Rough figures, taken from calculations and perturbed at random

approximate HSE06 run on α-Al2O3 [R-3c], C on O's site next to interstitial H (remark: C_O–H_i(+5) may not be converged; the host may rearrange around C_O–H_i(+5)) finished: (5+/3+) defect level above the top of the valence band = 1.57 eV
approximate HSE06 run on tetragonal SnO, Ge_i diffusion, q=0 finished: migration barrier in the (0 0 1) plane = 0.49 eV
approximate HSE06 run on rutile SnO2 [P4_2/mnm], Al dopant on a Sn site complexed with a F dopant on an O site (AlSn–FO) finished: pair binding energy (Al_Sn (q = -1) + F_O (q = +1) ⇌ (Al_Sn-F_O) (q = 0), energy released on pairing) = 0.64 eV
approximate HSE06 run on alpha-quartz SiO2, C dopant on an O site complexed with a K interstitial (C_O–K_i) finished: (+/0) defect level above the top of the valence band = 3.07 eV
approximate HSE06 run on GaN, In dopant on a Ga site complexed with a Li dopant on a Ga site (InGa–LiGa) finished: (0/-) defect level above the top of the valence band = 0.74 eV
approximate r2SCAN run on Si, V_Si-mediated Te_Si diffusion, q=0, unpaired electrons: 2 (remark: If the spin changes on the way, to 0 unpaired electrons, the barrier in r2SCAN could be as low as 1.95 eV; If the spin changes on the way, to 0 unpaired electrons, the barrier in HSE06 could be as low as 1.97 eV) finished: migration barrier for 3D diffusion = 1.86 eV
approximate r2SCAN run on monoclinic ZrO2, V_O-mediated S_O diffusion, q=+2 finished: migration barrier in the (1 0 0) plane = 2.64 eV
approximate HSE06 run on h-BN [P63/mmc], Mg on B's site next to a vacancy of B (remark: Mg_B–v_B(0) can rearrange into a lower defect; Mg_B–v_B(0) has rearranged away from the named sites; Mg_B–v_B can rearrange into a lower defect; v_B can rearrange into a lower defect) finished: pair binding energy (neutral pair from neutral constituents, energy released on pairing) = 3.5 eV
approximate HSE06 run on HfO2 [Pca2_1], F dopant on an O site complexed with a Sr dopant on a Hf site (FO–SrHf) (remark: the host may rearrange around F_O–Sr_Hf(+2); the host may rearrange around Sr_Hf(+1)) finished: pair binding energy (F_O (q = +1) + Sr_Hf (q = +1) ⇌ (F_O-Sr_Hf) (q = +2), energy released on pairing) = 0.58 eV
approximate HSE06 run on diamond-cubic C, Ru_i diffusion, q=0, unpaired electrons: 2 (remark: If the spin changes on the way, to 0 unpaired electrons, the barrier in r2SCAN could be as low as 4.01 eV; If the spin changes on the way, to 0 unpaired electrons, the barrier in HSE06 could be as low as 3.85 eV) finished: migration barrier for 3D diffusion = 4.06 eV
approximate HSE06 run on Cu2O [Pn-3m], Ca migration by the interstitial mechanism, cuprite, charge +2 finished: migration barrier for 3D diffusion = 0.06 eV
approximate r2SCAN run on bixbyite Y2O3, Ge_i diffusion, q=0 finished: migration barrier for 3D diffusion = 0.81 eV
approximate HSE06 run on GaAs, Si dopant on an As site complexed with an As vacancy (SiAs–VAs) (remark: v_As can rearrange into a lower defect) finished: pair binding energy (p-type limit, EF = Ev, energy released on pairing) = 0.66 eV
approximate HSE06 run on cubic Sc2O3, N dopant on an O site complexed with a N dopant on an O site (NO–NO) (remark: the host may rearrange around N_O–N_O(+4)) finished: pair binding energy (N_O (q = +2) + N_O (q = +2) ⇌ (N_O-N_O) (q = +4), energy released on pairing) = 2.75 eV
approximate HSE06 run on 4H-SiC [P6_3mc], C vacancy complexed with a Si vacancy (VC–VSi) finished: (+/0) defect level above the top of the valence band = 0.63 eV
approximate HSE06 run on hexagonal La2O3, Sr dopant on a La site complexed with a Zr dopant on a La site (SrLa–ZrLa) (remark: the host may rearrange around Sr_La–Zr_La(-1)) finished: (0/-) defect level above the top of the valence band = 5.05 eV
approximate HSE06 run on β-Ga2O3 [C2/m], Al dopant on a Ga site complexed with an O vacancy (AlGa–VO) (remark: Al_Ga–v_O(+2) has rearranged away from the named sites) finished: pair binding energy (Al_Ga (q = 0) + V_O (q = +2) ⇌ (Al_Ga-V_O) (q = +2), energy released on pairing) = 0.11 eV
approximate HSE06 run on CdTe, P_i diffusion, q=+1 (remark: At the highest saddle the closed shell isn't the lowest electronic state) finished: migration barrier for 3D diffusion = 0.67 eV
approximate HSE06 run on wurtzite BeO [P63mc], vacancy of O next to a vacancy of O finished: (-/2-) defect level above the top of the valence band = 8.39 eV
approximate HSE06 run on ordered Hf0.5Zr0.5O2 [Pc], Mg dopant on a Hf site complexed with a Ti dopant on a Hf site (MgHf–TiHf), an ordered alloy (remark: the host may rearrange around Mg_Hf–Ti_Hf(+1); the host may rearrange around Mg_Hf(+1); a lower state of Mg_Hf(+1) may be missing) finished: pair binding energy (Mg_Hf (q = +1) + Ti_Hf (q = 0) ⇌ (Mg_Hf-Ti_Hf) (q = +1), energy released on pairing) = 0.11 eV
approximate r2SCAN run on ZrSiO4 [I41/amd], F migration by the interstitial mechanism, zircon-type, charge -1 finished: migration barrier along [0 0 1] = 0.55 eV
approximate r2SCAN run on α-quartz GeO2, V_O-mediated S_O diffusion, q=0 (remark: The program warned of excitonic_instability at the lowest form or on the highest hop, so an electronic state may not be the lowest; At the highest saddle the closed shell isn't the lowest electronic state) finished: migration barrier along [0 0 1] = 3.02 eV
approximate HSE06 run on β-Si3N4 [P63/m], Si on N's site next to Si on N's site finished: pair binding energy (EF = Ev + Eg/2, energy released on pairing) = 3.04 eV
approximate HSE06 run on AlN, V_Al-mediated Ca_Al diffusion, q=-4 (remark: The guest and the vacancy have formal charges of one sign, so they may repel, and be kept together only by the definition) finished: migration barrier in the (0 0 1) plane = 2.38 eV